crystal  symmetry  theory  remark  result
Ba4PuTl2Cl4F11  No. 4  ML-HSE06  -  estimated band gap 3.25 eV
CeMn2UO8  No. 82  ML-r2SCAN+U  without LO-TO splitting  highest zone-center phonon 690 cm-1